Estimates for ideal, clean interfaces

Formula & Functional & Remark & Result \\
\hline
monoclinic HfTe3(001)/perovskite YScO3(001) & ML-estimated r2SCAN+rVV10 & this method failed a lab check: work of separation & ideal work of separation (W_sep) 0.57 J m⁻² \\
film of Ca(111) on Ta-terminated TaN(10−12) (tungsten carbide type) & ML-estimated r2SCAN+rVV10 & this method has passed no lab check, and failed one on pairs that react & separation work 2.11 J m⁻² \\
P63/mmc NiAs(10-11) on Fm-3m Rh2P(111) & ML-estimated r2SCAN+rVV10 & - & ideal work of separation (W_sep) 2.64 J m⁻² \\
tetragonal Zr2Ni(101)/MoSi2-type TaNi2(001) & ML-estimated r2SCAN+rVV10 & - & ideal work of separation (W_sep) 4.39 J m⁻² \\
P6/mmm ZrB2(10-11) on Im-3m Ra(110) & ML-estimated r2SCAN+rVV10 & - & ideal work of separation (W_sep) 1.58 J m⁻² \\
P63/mmc Hf(0001) on P63/mmc PdTe(10-10) & ML-estimated r2SCAN+rVV10 & - & ideal work of separation (W_sep) 3.17 J m⁻² \\
rhombohedral Y2C(0001)/rhombohedral Ba3As2O8(0001) & ML-estimated r2SCAN+rVV10 & this method failed a lab check: work of separation & ideal work of separation (W_sep) 0.52 J m⁻² \\
cubic RuAl(111)/hexagonal TaS2(0001) & ML-estimated r2SCAN+rVV10 & - & ideal work of separation (W_sep) 2.23 J m⁻² \\
I4/mmm La2BiO2(101) on C2/c BiVO4(110) & ML-estimated r2SCAN+rVV10 & this method failed a lab check: work of separation & ideal work of separation (W_sep) 1.3 J m⁻² \\
film of Ca(111) on YB-terminated aluminium diboride-structured YB2(11−21) & ML-estimated r2SCAN+rVV10 & this method has passed no lab check, and failed one on pairs that react & separation work 1.93 J m⁻² \\
Pnma Ca3SiO(001) on F-43m BeTe(110) & ML-estimated r2SCAN+rVV10 & - & ideal work of separation (W_sep) 1.1 J m⁻² \\
orthorhombic TiSi(001)/hexagonal Mn5Ge3(10-10) & ML-estimated r2SCAN+rVV10 & - & ideal work of separation (W_sep) 2.23 J m⁻² \\
tetragonal Mo5Ge3(100)/tetragonal TaO2(100) & ML-estimated r2SCAN+rVV10 & - & ideal work of separation (W_sep) 1.37 J m⁻² \\
cubic LaSn3(100)/hexagonal Ti(0001) & ML-estimated r2SCAN+rVV10 & - & ideal work of separation (W_sep) 2.98 J m⁻² \\
orthorhombic Ir2Si(001)/monoclinic Pt5Se4(001) & ML-estimated r2SCAN+rVV10 & - & ideal work of separation (W_sep) 2.02 J m⁻² \\
orthorhombic RuB2(110)/tetragonal TiAlN2(001) [rock salt (100)] & ML-estimated r2SCAN+rVV10 & - & ideal work of separation (W_sep) 2.58 J m⁻² \\
orthorhombic Ca2Si(100)/trigonal SrMg2Sb2(10-11) & ML-estimated r2SCAN+rVV10 & - & ideal work of separation (W_sep) 0.97 J m⁻² \\
cubic LaTe(100)/cubic FeNi3(110) & ML-estimated r2SCAN+rVV10 & - & ideal work of separation (W_sep) 2.16 J m⁻² \\
orthorhombic AlGaN2(100) [wurtzite (11-20)]/trigonal GeO2(10-10) & ML-estimated r2SCAN+rVV10 & - & ideal work of separation (W_sep) 3.28 J m⁻² \\
cubic Fe(100)/hexagonal MgTe(10-10) & ML-estimated r2SCAN+rVV10 & this method failed a lab check: work of separation & ideal work of separation (W_sep) 1.19 J m⁻² \\
I41md TaP(001) on Pm-3m ZrIr3(111) & ML-estimated r2SCAN+rVV10 & - & ideal work of separation (W_sep) 5.48 J m⁻² \\
trigonal NiTe2(0001)/bcc V(110) & ML-estimated r2SCAN+rVV10 & - & ideal work of separation (W_sep) 2.67 J m⁻² \\
cubic VN(100)/marcasite-type CuSe2(101) & ML-estimated r2SCAN+rVV10 & - & ideal work of separation (W_sep) 1.22 J m⁻² \\
cubic ZrMo2(110)/monoclinic BiVO4(010) & ML-estimated r2SCAN+rVV10 & this method failed a lab check: work of separation & ideal work of separation (W_sep) 2.69 J m⁻² \\
orthorhombic Hf3AlN(001)/trigonal ZrSe2(0001) & ML-estimated r2SCAN+rVV10 & this method failed a lab check: work of separation & ideal work of separation (W_sep) 1.58 J m⁻² \\
R-3m Bi3Se4(0001) on Cmcm ZrSi2(001) & ML-estimated r2SCAN+rVV10 & - & ideal work of separation (W_sep) 1.02 J m⁻² \\
P-6m2 WC(10-11) on I4122 CdAs2(110) & ML-estimated r2SCAN+rVV10 & this method failed a lab check: work of separation & ideal work of separation (W_sep) 2.2 J m⁻² \\
orthorhombic CrB(021)/L12 VRh3(111) & ML-estimated r2SCAN+rVV10 & - & ideal work of separation (W_sep) 5.63 J m⁻² \\
film of Co(0001) on matlockite-structured BiOCl(001) & ML-estimated r2SCAN+rVV10 & this method failed a lab check: a work of adhesion's change between two substrates & separation work 0.47 J m⁻² \\
tetragonal Ti4O5(101)/tetragonal Ta5Ge3(110) & ML-estimated r2SCAN+rVV10 & - & ideal work of separation (W_sep) 3.48 J m⁻² \\
A15 Nb3Au(110)/rock-salt NaH(100) & ML-estimated r2SCAN+rVV10 & this method failed a lab check: work of separation & ideal work of separation (W_sep) 1.32 J m⁻² \\
hexagonal V2AlC(0001)/cubic K2Se(111) & ML-estimated r2SCAN+rVV10 & this method failed a lab check: work of separation & ideal work of separation (W_sep) 0.42 J m⁻² \\